Crystal; Symmetry; Theory; Surface energy [J/m2]
Co15SiB16 (100) surface; Cm, #8; ML-r²SCAN; 2.23